ZrV$_{8}$Ge$_{3}$ in P3m1, trigonal by ML-r2SCAN => plasma energy ħω_p 2.01 eV